Estimated by a model fitted to DFT

Calculations on Pt<sub>2</sub>Te<sub>3</sub>(0001) [R-3m] grown on KN<sub>3</sub>(100) [I4/mcm] with ML-predicted r2SCAN+rVV10 (remark: this method failed a lab check: work of separation) yield a work of separation of 0.23 J m-2. Calculations on Pt<sub>2</sub>Si<sub>3</sub>(10-10) [P6<sub>3</sub>/mmc] grown on HfSi<sub>2</sub>(010) [Cmcm] with ML-predicted r2SCAN+rVV10 yield a work of separation of 3.08 J m-2. Calculations on Pnma CoB(001) on Pm-3m LaPd3(111) with ML-predicted r2SCAN+rVV10 yield a work of separation of 3.68 J m-2. With ML-predicted r2SCAN+rVV10, we obtain for YSi<sub>2</sub>(001) [I4<sub>1</sub>/amd] grown on YSi(001) [Cmcm] a work of separation of 1.87 J m-2. With ML-predicted r2SCAN+rVV10, we obtain for BaTiO<sub>3</sub>(100) [P4mm] grown on ScNiBi(100) [F-43m] a work of separation of 1.69 J m-2. With ML-predicted r2SCAN+rVV10, we obtain for Hf<sub>2</sub>Si(101) [I4/mcm] grown on MoSi<sub>2</sub>(001) [I4/mmm] a work of separation of 3.74 J m-2. Calculations on MnPt(001) [P4/mmm] grown on BaTiO<sub>3</sub>(100) [P4mm] with ML-predicted r2SCAN+rVV10 (remark: this method failed a lab check: work of separation) yield a work of separation of 2.46 J m-2. Calculations on BaMg<sub>2</sub>Bi<sub>2</sub>(10-11) [P-3m1] grown on MgSb<sub>2</sub>O<sub>6</sub>(001) [P4<sub>2</sub>/mnm] with ML-predicted r2SCAN+rVV10 yield a work of separation of 2.01 J m-2.